Machine-learning estimates, not calculations

## baddeleyite-type HfO$_{2}$, pair made of Lu replacing Hf and Mn replacing Hf (Lu$_{\mathrm{Hf}}$–Mn$_{\mathrm{Hf}}$)
ML-HSE06 results
pairing energy (> 0 is attractive) for Lu$_{\mathrm{Hf}}^{-}$ + Mn$_{\mathrm{Hf}}^{2+}$ ⇌ (Lu$_{\mathrm{Hf}}$–Mn$_{\mathrm{Hf}}$)$^{+}$: 0.62 eV

## 4H-SiC, pair made of P replacing C and Pd replacing C (P$_{\mathrm{C}}$–Pd$_{\mathrm{C}}$)
estimated HSE06 results
pairing energy (> 0 is attractive) for neutral pair from neutral constituents: 1.58 eV

## zinc-blende GaSb (space group F-43m), Be on Ga's site next to F on Sb's site
ML-HSE06 results
pairing energy (> 0 is attractive) for Be$_{\mathrm{Ga}}^{-}$ + F$_{\mathrm{Sb}}^{2+}$ ⇌ (Be$_{\mathrm{Ga}}$–F$_{\mathrm{Sb}}$)$^{+}$: 0.65 eV

## diamond-cubic Ge (space group Fd-3m), Sn on Ge's site next to interstitial Cr
ML-HSE06 results
pairing energy (> 0 is attractive) for E$_{F}$ at midgap: 0.08 eV

## α-quartz SiO2 (space group P3221), interstitial Na next to interstitial vanadium (V, which isn't a vacancy)
surrogate HSE06 results
pairing energy (> 0 is attractive) for neutral pair from neutral constituents: 2.62 eV

## wurtzite GaN, pair made of As replacing N and Se replacing N (As$_{\mathrm{N}}$–Se$_{\mathrm{N}}$)
ML-HSE06 results
pairing energy (> 0 is attractive) for E$_{F}$ at the VBM: -0.12 eV

## diamond cubic Si (space group Fd-3m), interstitial Cr next to interstitial Ni
ML-predicted HSE06 results
pairing energy (> 0 is attractive) for neutral pair from neutral constituents: 0.3 eV

## wurtzite AlN, pair made of Ta replacing Al and Y replacing Al (Ta$_{\mathrm{Al}}$–Y$_{\mathrm{Al}}$)
ML-predicted HSE06 results
pairing energy (> 0 is attractive) for Ta$_{\mathrm{Al}}^{+}$ + Y$_{\mathrm{Al}}^{0}$ ⇌ (Ta$_{\mathrm{Al}}$–Y$_{\mathrm{Al}}$)$^{+}$: 0.27 eV

## zinc-blende SiGe (space group F-43m), interstitial Fe next to interstitial O, an ordered alloy
ML-HSE06 results
pairing energy (> 0 is attractive) for Fe$_{\mathrm{i}}^{0}$ + O$_{\mathrm{i}}^{0}$ ⇌ (Fe$_{\mathrm{i}}$–O$_{\mathrm{i}}$)$^{0}$: 0.39 eV

## corundum (Al$_{2}$O$_{3}$), pair made of F in an interstitial position and Li in an interstitial position (F$_{\mathrm{i}}$–Li$_{\mathrm{i}}$)
ML-HSE06 results
pairing energy (> 0 is attractive) for neutral pair from neutral constituents: 7.07 eV

## ZB InP, pair made of Mo replacing In and Zn replacing In (Mo$_{\mathrm{In}}$–Zn$_{\mathrm{In}}$)
ML-predicted HSE06 results
pairing energy (> 0 is attractive) for neutral pair from neutral constituents: 1.42 eV

## beta-Ga2O3 (space group C2/m), Mo on Ga's site next to Y on Ga's site
ML-predicted HSE06 results
pairing energy (> 0 is attractive) for Mo$_{\mathrm{Ga}}^{0}$ + Y$_{\mathrm{Ga}}^{0}$ ⇌ (Mo$_{\mathrm{Ga}}$–Y$_{\mathrm{Ga}}$)$^{0}$: 0.07 eV

## alpha-quartz GeO$_{2}$ (space group P3$_{1}$21, No. 152), pair made of Be replacing Ge and Cl replacing O (Be$_{\mathrm{Ge}}$–Cl$_{\mathrm{O}}$)
ML-estimated HSE06 results
pairing energy (> 0 is attractive) for Be$_{\mathrm{Ge}}^{-}$ + Cl$_{\mathrm{O}}^{+}$ ⇌ (Be$_{\mathrm{Ge}}$–Cl$_{\mathrm{O}}$)$^{0}$: 2.23 eV

## HfSiO4 (space group I41/amd), Cd on Si's site next to La on Hf's site
ML-predicted HSE06 results
pairing energy (> 0 is attractive) for Cd$_{\mathrm{Si}}^{0}$ + La$_{\mathrm{Hf}}^{-}$ ⇌ (Cd$_{\mathrm{Si}}$–La$_{\mathrm{Hf}}$)$^{-}$: 0.33 eV

## rock salt MgO, pair made of Al replacing Mg and Cu replacing Mg (Al$_{\mathrm{Mg}}$–Cu$_{\mathrm{Mg}}$)
ML-predicted HSE06 results
pairing energy (> 0 is attractive) for E$_{F}$ at the CBM: 0.52 eV

## InGaZnO4 (space group P2/m), Se on O's site next to Sn on In's site, an ordered alloy
estimated HSE06 results
pairing energy (> 0 is attractive) for neutral pair from neutral constituents: -0.1 eV

## monoclinic ZrO2 (space group P21/c), Be on Zr's site next to Ca on Zr's site
ML-estimated HSE06 results
pairing energy (> 0 is attractive) for neutral pair from neutral constituents: 1.54 eV

## 2H-MoS2 (space group P63/mmc), Ga on Mo's site next to In on Mo's site
estimated HSE06 results
pairing energy (> 0 is attractive) for Ga$_{\mathrm{Mo}}^{2-}$ + In$_{\mathrm{Mo}}^{2-}$ ⇌ (Ga$_{\mathrm{Mo}}$–In$_{\mathrm{Mo}}$)$^{4-}$: -1.24 eV

## β-Si3N4 (space group P63/m), B on Si's site next to Ta on Si's site
estimated HSE06 results
pairing energy (> 0 is attractive) for B$_{\mathrm{Si}}^{-}$ + Ta$_{\mathrm{Si}}^{+}$ ⇌ (B$_{\mathrm{Si}}$–Ta$_{\mathrm{Si}}$)$^{0}$: 0.9 eV

## rhombohedral LaAlO3 (space group R-3c), Ca on La's site next to interstitial Na
ML-predicted HSE06 results
pairing energy (> 0 is attractive) for Ca$_{\mathrm{La}}^{-}$ + Na$_{\mathrm{i}}^{+}$ ⇌ (Ca$_{\mathrm{La}}$–Na$_{\mathrm{i}}$)$^{0}$: 0.39 eV

## zinc blende ZnS, pair made of Be in an interstitial position and C in an interstitial position (Be$_{\mathrm{i}}$–C$_{\mathrm{i}}$)
ML-HSE06 results
pairing energy (> 0 is attractive) for E$_{F}$ at the VBM: -1.14 eV

## hexagonal La$_{2}$O$_{3}$ (space group P-3m1, No. 164), pair made of In replacing La and S replacing O (In$_{\mathrm{La}}$–S$_{\mathrm{O}}$)
ML-predicted HSE06 results
pairing energy (> 0 is attractive) for neutral pair from neutral constituents: 0.99 eV

## zinc blende BAs, pair made of a native As interstitial and Cr in an interstitial position (As$_{\mathrm{i}}$–Cr$_{\mathrm{i}}$)
ML-estimated HSE06 results
pairing energy (> 0 is attractive) for E$_{F}$ at midgap: 1.54 eV

## cubic ZnTe, pair made of Fe replacing Zn and H in an interstitial position (Fe$_{\mathrm{Zn}}$–H$_{\mathrm{i}}$)
ML-predicted HSE06 results
pairing energy (> 0 is attractive) for E$_{F}$ at the VBM: 0.23 eV

## rutile TiO2 (space group P42/mnm), In on Ti's site next to interstitial H
ML-HSE06 results
pairing energy (> 0 is attractive) for Fermi level at the host's own trapped hole's level: -0.02 eV

## cubic GaP, pair made of As replacing Ga and Zn replacing Ga (As$_{\mathrm{Ga}}$–Zn$_{\mathrm{Ga}}$)
ML-estimated HSE06 results
pairing energy (> 0 is attractive) for neutral pair from neutral constituents: 1.64 eV

## tungstenite (WS$_{2}$) (space group P6$_{3}$/mmc, No. 194), pair made of F replacing S and Mn in an interstitial position (F$_{\mathrm{S}}$–Mn$_{\mathrm{i}}$)
ML-predicted HSE06 results
pairing energy (> 0 is attractive) for F$_{\mathrm{S}}^{0}$ + Mn$_{\mathrm{i}}^{+}$ ⇌ (F$_{\mathrm{S}}$–Mn$_{\mathrm{i}}$)$^{+}$: 0.98 eV

## CuAu-type InGaAs$_{2}$, pair made of Be replacing In and Sr replacing In (Be$_{\mathrm{In}}$–Sr$_{\mathrm{In}}$), chemically ordered alloy
ML-HSE06 results
pairing energy (> 0 is attractive) for neutral pair from neutral constituents: 0.22 eV

## zinc blende GaAs, pair made of La replacing Ga and N replacing As (La$_{\mathrm{Ga}}$–N$_{\mathrm{As}}$)
ML-estimated HSE06 results
pairing energy (> 0 is attractive) for E$_{F}$ at the VBM: 0.75 eV

## HfZrO4 (space group Pc), Fe on Zr's site next to Y on Hf's site, an ordered alloy
estimated HSE06 results
pairing energy (> 0 is attractive) for Fe$_{\mathrm{Zr}}^{4-}$ + Y$_{\mathrm{Hf}}^{-}$ ⇌ (Fe$_{\mathrm{Zr}}$–Y$_{\mathrm{Hf}}$)$^{5-}$: -0.37 eV

## rutile SnO$_{2}$ (space group P4$_{2}$/mnm, No. 136), pair made of K replacing Sn and Sb replacing Sn (K$_{\mathrm{Sn}}$–Sb$_{\mathrm{Sn}}$)
ML-predicted HSE06 results
pairing energy (> 0 is attractive) for K$_{\mathrm{Sn}}^{0}$ + Sb$_{\mathrm{Sn}}^{+}$ ⇌ (K$_{\mathrm{Sn}}$–Sb$_{\mathrm{Sn}}$)$^{+}$: 0.48 eV

## Si2N2O (space group Cmc21), Sn on Si's site next to Sn on Si's site
ML-HSE06 results
pairing energy (> 0 is attractive) for neutral pair from neutral constituents: -0.1 eV